- Im-3m tantalum(110) grown on Pbcn calcium metaniobate (010): ML-r2SCAN+rVV10 (remark: this method failed a lab check) work of separation per unit area 2.4 J/m²
- Fd-3m zinc gallate (100)/Pnma antimony selenide (100) stack: ML-r2SCAN+rVV10 with HSE06 band edges valence-band edge of the film above that of the substrate -2.9 eV
- tetragonal BaTa2O6 in P42/mnm: ML-r2SCAN meta-GGA conduction-band effective mass 1.2 m_e
- CaAu5 on ZnO(10-10): ML-r2SCAN with HSE06 band edges (remark: this method failed a lab check) n-type Schottky barrier -0.2 eV
- Li2U4Ni2H2O15 in P-421m, (001) surface: ML-r2SCAN+U VBM depth below vacuum 5.4 eV
- yttrium(0001)/Si-terminated lanthanum oxyorthosilicate (010): ML-r2SCAN+rVV10 (remark: this method failed a lab check) interface separation energy 1.5 J/m²
- orthorhombic WSnS4 in Amm2, missing W atom, growth conditions giving the lowest defect formation energy: ML-r2SCAN+rVV10 with HSE06 band edges (remark: further charges may be stable) formation energy ΔE_f with the Fermi level at the center of the bandgap 3.0 eV
- monoclinic Mg16TiZn3Au14 in Cm: ML-r2SCAN meta-GGA heat of formation -0.5 eV/atom
- tetragonal Ba4Zn4N in I4/mmm: ML-r2SCAN meta-GGA heat of formation -0.3 eV/atom
- tetragonal Ti3TaO8 in P-4m2: ML-r2SCAN meta-GGA bulk modulus 203 GPa
- tetragonal Lu4S3N2 in I-42m: ML-r2SCAN meta-GGA ε_s 17
- cubic LuPd in Pm-3m, (111) surface plane: ML-r2SCAN+rVV10 vacuum work function 3.4 eV
- glassy Se52Ge28In14Ca6: ML-r2SCAN+rVV10 (remark: a learned potential made the glass) density 4.9 g/cm^3
- orthorhombic Ni5Sb in Cmmm: ML-r2SCAN+rVV10 elastic shear modulus 80 GPa
- triclinic Ga2GeTe4 in P-1: ML-r2SCAN+rVV10 predicted electronic band gap 0.5 eV
- monoclinic C9H7NO4Sn in C2/c, missing N atom: ML-r2SCAN+rVV10 with HSE06 band edges (remark: further charges may be stable) (+/0) CTL above the VBM 0.4 eV